Surrogate-model predictions

With surrogate r2SCAN+rVV10, we obtain for Ag (111) in contact with GaN (11−20) (remark: this method failed its lab check) a work of separation of 1.2 J/m².
Calculations on Os (0001) in contact with NaTaO3 (120) with surrogate r2SCAN+rVV10 (remark: this method failed a lab check: a work of adhesion's change between two substrates) yield a work of separation of 1.1 J/m².
With surrogate r2SCAN+rVV10, we obtain for a MnGa (001)/TmMg (110) junction a work of separation of 2.84 J/m².
Calculations on P63/mmc Tm(10-11) on Immm V3B4(112) with surrogate r2SCAN+rVV10 yield a work of separation of 3.59 J/m².
With surrogate r2SCAN+rVV10, we obtain for P63/mmc Ti2GaC(0001) on I4/mcm Ni2B(110) a work of separation of 4.9 J/m².
With surrogate r2SCAN+rVV10, we obtain for a Rh (110)/TiAl3 (001) junction a work of separation of 5.28 J/m².
With surrogate r2SCAN+rVV10, we obtain for a LuMg (100)/CuTe (001) junction a work of separation of 2.22 J/m².
With surrogate r2SCAN+rVV10, we obtain for a VNi3 (112)/YCu5 (11-21) junction a work of separation of 3.92 J/m².
With surrogate r2SCAN+rVV10, we obtain for a MgAl2C2 (10-11)/trigonal Pr2O3 (0001) junction a work of separation of 1.36 J/m².
With surrogate r2SCAN+rVV10, we obtain for an AgAlTe2 (110)/CdSnAs2 (110) junction a work of separation of 1.05 J/m².
Calculations on P4/mmm MnIr(112) on Pnma Sb2S3(101) with surrogate r2SCAN+rVV10 (remark: this method failed a lab check: work of separation) yield a work of separation of 2.22 J/m².
With surrogate r2SCAN+rVV10, we obtain for CuZn (110) in contact with ZnAl2O4 (001) (remark: this method failed a lab check: a work of adhesion's change between two substrates) a work of separation of 0.88 J/m².
Calculations on Pnma CaTiO3(010) on P2/c Lu2WO6(100) with surrogate r2SCAN+rVV10 yield a work of separation of 1.4 J/m².
With surrogate r2SCAN+rVV10, we obtain for a Rh2P (100)/LiF (100) junction (remark: this method failed a lab check: work of separation) a work of separation of 1.1 J/m².
Calculations on a PtSe2 (0001)/NbGe2 (0001) junction with surrogate r2SCAN+rVV10 yield a work of separation of 1.05 J/m².
With surrogate r2SCAN+rVV10, we obtain for a Hf2Ge (112)/AcH2 (111) junction a work of separation of 1.89 J/m².
With surrogate r2SCAN+rVV10, we obtain for P63/mmc Ti(0001) on C2/c LuNbO4(110) (remark: this method failed a lab check: work of separation) a work of separation of 2.17 J/m².
With surrogate r2SCAN+rVV10, we obtain for a Sb2Se3 (101)/SrF2 (110) junction a work of separation of 0.22 J/m².
Calculations on a SnF4 (001)/CuInSe2 (110) junction with surrogate r2SCAN+rVV10 yield a work of separation of 0.43 J/m².
With surrogate r2SCAN+rVV10, we obtain for a V8N (100)/BaNb4O6 (001) junction a work of separation of 2.69 J/m².
Calculations on P4/mmm FePt(100) on Fm-3m Al(100) with surrogate r2SCAN+rVV10 yield a work of separation of 4.3 J/m².
Calculations on Fm-3m Rh(111) on P4/mbm YB4(110) with surrogate r2SCAN+rVV10 yield a work of separation of 4.26 J/m².
Calculations on a Hf3Si2 (110)/Pd4S (100) junction with surrogate r2SCAN+rVV10 yield a work of separation of 5.01 J/m².
With surrogate r2SCAN+rVV10, we obtain for a Pd (100)/Ta2Te3 (20-1) junction a work of separation of 1.67 J/m².